Surrogate-model predictions

C2/m Sr₂Ru₃O₁₀(100)/R3̄ zinc hexafluorostannate (011̄2)
functional: surrogate r²SCAN+rVV10
remark: this method failed a lab check: work of separation
work of separation: 0.5 J m⁻²

P6̄m2 molybdenum phosphide (101̄1)/Fm3̄m aluminum(111)
functional: surrogate r²SCAN+rVV10
work of separation: 3.1 J m⁻²

Fm3̄m aluminum(100)/P6₃/mmc copper(II) sulfide (0001)
functional: surrogate r²SCAN+rVV10
work of separation: 1.6 J m⁻²

Pm3̄m SrTl(110)/R3̄m PdCoO₂(0001)
functional: surrogate r²SCAN+rVV10
work of separation: 3.6 J m⁻²

P4/mmm PdHg(101)/Pm3̄n V₃Sb(110)
functional: surrogate r²SCAN+rVV10
work of separation: 3.4 J m⁻²

Fm3̄m gold(110)/P6/mmm magnesium diboride (101̄1)
functional: surrogate r²SCAN+rVV10
work of separation: 2.3 J m⁻²

Fm3̄m silver(110)/Pm3̄m Ti₃AlC(111)
functional: surrogate r²SCAN+rVV10
work of separation: 2.7 J m⁻²

Amm2 barium titanate (100)/P4₂/mnm germanium dioxide (100)
functional: surrogate r²SCAN+rVV10
work of separation: 1.1 J m⁻²

R3m molybdenum disulfide (0001)/P6₃/mmc silver aluminate (101̄0)
functional: surrogate r²SCAN+rVV10
work of separation: 0.4 J m⁻²

Fm3̄m terbium monotelluride (100)/P6₃/mmc boron nitride (0001)
functional: surrogate r²SCAN+rVV10
remark: this method failed a lab check: work of separation
work of separation: 0.3 J m⁻²

P6̄m2 niobium nitride (101̄0)/P6̄2m SrAs(101̄0)
functional: surrogate r²SCAN+rVV10
remark: this method failed a lab check: work of separation
work of separation: 1.3 J m⁻²

Cmcm hafnium disilicide (010)/P4₂/mnm dititanium nitride (111)
functional: surrogate r²SCAN+rVV10
work of separation: 4.2 J m⁻²

C2/m Ni₃Sn₄(100)/Pnma cobalt monoboride (210)
functional: surrogate r²SCAN+rVV10
work of separation: 3.1 J m⁻²

Pm3̄m Cu₃Au(110)/Fm3̄m aluminum(110)
functional: surrogate r²SCAN+rVV10
work of separation: 2.7 J m⁻²

Imm2 Cu2GeTe3(101) on P63/mmc Tc(0001)
functional: surrogate r²SCAN+rVV10
work of separation: 2.4 J m⁻²

Ga(010) on CaF2(110) (fluorite structure)
functional: surrogate r²SCAN+rVV10
remark: this method failed a lab check: a work of adhesion's change between two substrates
work of separation: 0.4 J m⁻²